Estimated by a model fitted to DFT

| Formula | Theory | Remark | Work of separation W_sep [J m-2] |
|---|---|---|---|
| I4/mmm WSi2(001) on Pm-3m ScRh3(100) | surrogate r2SCAN+rVV10 | - | 5.6 |
| hexagonal Ti3AlC2(0001)/orthorhombic ZrSi(010) interface | surrogate r2SCAN+rVV10 | - | 4.1 |
| orthorhombic Cu2SnTe3(010)/cubic ScSb(100) interface | surrogate r2SCAN+rVV10 | - | 0.5 |
| R-3m RbSmO2(10-14) on P4/mmm K2PdCl4(100) | surrogate r2SCAN+rVV10 | - | 0.6 |
| W(100) (Im-3m)/orthorhombic TiSi(001) interface | surrogate r2SCAN+rVV10 | - | 4.9 |
| cubic Ag(111)/orthorhombic NiSi(111) interface | surrogate r2SCAN+rVV10 | - | 2.3 |
| Fm-3m TiN(100) on Im-3m Fe(111) | surrogate r2SCAN+rVV10 | - | 3 |
| cubic LaMg(100)/rhombohedral Sb(01-15) interface | surrogate r2SCAN+rVV10 | - | 2.3 |
| tetragonal Hf5Te4(110)/cubic LaPt2(110) interface | surrogate r2SCAN+rVV10 | - | 1.8 |
| hexagonal Ho(10-11)/orthorhombic Ba2ZnAs2(010) interface | surrogate r2SCAN+rVV10 | this method failed a lab check: work of separation | 1.1 |
| hexagonal Mg(0001)/orthorhombic CaAg(010) interface | surrogate r2SCAN+rVV10 | - | 1.1 |
| rhombohedral Pd20Te7(11-20)/trigonal Co2AlSi2(0001) interface | surrogate r2SCAN+rVV10 | - | 2.9 |